Machine-learning estimates, not calculations

Q: What does ML-r2SCAN+rVV10 give for Co(0001) on ReB2(11−20) (rhenium diboride structure) (remark: this method has passed no lab check, and failed one on pairs that react)?
A: The work of separation is 4.61 J/m².

Task: estimate the ML-r2SCAN+rVV10 result for TiAl(101)/WO3(010) (remark: this method failed a lab check: a work of adhesion's change between two substrates).
Answer: work of separation 2.69 J/m²

Task: estimate the ML-r2SCAN+rVV10 result for TiRu(110) covered by ZrB2(10-11).
Answer: work of separation 4.8 J/m²

Task: estimate the ML-r2SCAN+rVV10 result for ErSb(100) covered by Ti5Si3(10-10).
Answer: work of separation 2.34 J/m²

Task: estimate the ML-r2SCAN+rVV10 result for Pm-3m Cu3Au(111) on Pm-3m TbZn(111).
Answer: work of separation 3.02 J/m²

Task: estimate the ML-r2SCAN+rVV10 result for SrSnO3(001) covered by V3B2(201) (remark: this method failed a lab check: work of separation).
Answer: work of separation 3.56 J/m²

Task: estimate the ML-r2SCAN+rVV10 result for SrHfO3(001) covered by CuBr(110).
Answer: work of separation 1.08 J/m²

Q: What does ML-r2SCAN+rVV10 give for ZnCl2(100) covered by Cu3AsS4(010)?
A: The work of separation is 0.64 J/m².

Task: estimate the ML-r2SCAN+rVV10 result for ZnAl2Te4(100) covered by Cu2ZnGeS4(001).
Answer: work of separation 0.28 J/m²

Q: What does ML-r2SCAN+rVV10 give for Fm-3m Pt(100) on P4/mmm MnIr(110)?
A: The work of separation is 5.24 J/m².

Q: What does ML-r2SCAN+rVV10 give for Li2S(111) covered by PtTe2(0001) (remark: this method failed a lab check: work of separation)?
A: The work of separation is 0.4 J/m².

Q: What does ML-r2SCAN+rVV10 give for MgGeN2(010) covered by CaCO3(10-14)?
A: The work of separation is 0.97 J/m².

Task: estimate the ML-r2SCAN+rVV10 result for Y(0001)/Pd2Si(11−21) (remark: this method has passed no lab check, and failed one on pairs that react).
Answer: work of separation 3.29 J/m²

Task: estimate the ML-r2SCAN+rVV10 result for P4/nmm BaZrN2(001) on P4/nmm BiOCl(001).
Answer: work of separation 0.52 J/m²

Task: estimate the ML-r2SCAN+rVV10 result for HgIn(10-14) covered by TiIr3(111).
Answer: work of separation 2.58 J/m²

Task: estimate the ML-r2SCAN+rVV10 result for SnSb2Te4(0001) covered by Ba4Sb2O(001).
Answer: work of separation 0.51 J/m²

Q: What does ML-r2SCAN+rVV10 give for Ni(100) covered by ZrB12(100)?
A: The work of separation is 4.75 J/m².

Task: estimate the ML-r2SCAN+rVV10 result for CaCd2Sb2(0001) covered by HoHg(111) (remark: this method failed a lab check: work of separation).
Answer: work of separation 1.74 J/m²

Q: What does ML-r2SCAN+rVV10 give for P-62m Pd2Ge(10-10) on Pm-3n Nb3Au(110)?
A: The work of separation is 3.98 J/m².

Q: What does ML-r2SCAN+rVV10 give for Ir(111)/YF3(010) (remark: this method failed a lab check: a work of adhesion's change between two substrates)?
A: The work of separation is 0.43 J/m².

Task: estimate the ML-r2SCAN+rVV10 result for LaPd3(111) covered by PtAl(111).
Answer: work of separation 3.05 J/m²

Q: What does ML-r2SCAN+rVV10 give for LaSn3(111) covered by NbSe2(0001)?
A: The work of separation is 1.08 J/m².

Q: What does ML-r2SCAN+rVV10 give for SrCN2(01-12) covered by KZnF3(100)?
A: The work of separation is 1.15 J/m².

Q: What does ML-r2SCAN+rVV10 give for P-3m1 Mg3Nb6O11(0001) on 4H SiC(10-10)?
A: The work of separation is 2.24 J/m².